Estimates, from a fitted model

For each compound: ML-estimated highest Raman-active frequency [cm⁻¹]; ML-estimated thermal conductivity [W/m·K]; ML-estimated linear thermal expansivity [ppm/°C]
CsS$_2$ is 540 0.77 32
ScAgF$_4$ is 510 1.50 16
BaLa2NiO5 is 730 2.20 13
Tl6WO12 is 760 1.80 11
Mg$_2$As$_{0.21}$P$_{1.79}$O$_7$ is 1200 3.85 7.8
Li2Si2GeO7 is 1100 3.88 10
SCrO$_4$ is 1200 6.0 10
Ba$_3$GeO$_{13}$Sr$_3$Ta$_2$ is 810 1.30 11
CeTeWO7 is 920 1.84 9
Cs$_2$NaN$_{0.99}$Cr$_{0.01}$Cl$_6$ is 610 0.55 38
Li$_2$Co(MoO$_4$)$_2$ is 910 2.15 16
Ba$_2$GdCoO$_5$ is 720 1.60 11
Mo0.75Ge0.25O2 is 840 8.2 6.5
VAl(SbS$_3$)$_2$ is 460 1.01 15
SrTaFeN is 620 4.44 11
Mn8Br3O10 is 720 2.72 11
Eu$_2$MoN$_2$ is 550 3.46 13
KAg2PO4 is 970 1.16 16
K2MnC2 is 1500 3.67 22
P6$_3$mc InB$_4$N$_5$ is 1300 14.8 4.6
Ho$_{0.912}$Y$_{0.048}$Te is 170 9.9 13
Rb$_2$Bi$_2$Ti$_3$O$_{10}$ is 830 1.29 10
Cs$_3$Tb$_2$Cl$_9$ is 280 0.69 31
LiCd4InTeSe5 is 330 1.42 7.3
F-43m SiV$_4$Te$_8$ is 410 1.10 14
Rb$_2$CF$_6$ is 1100 1.17 39
I$_{0.02}$Cl$_{0.98}$ is 520 1.06 46
Sm3TaO7 is 820 1.18 9
Fm-3m Cu$_2$Ge is 230 63 19
Fe0.1Mn0.9S is 320 2.60 11
Fm-3m Na$_2$CeAgCl$_6$ is 270 0.66 25
SmGe2Ir2 is 280 16.6 10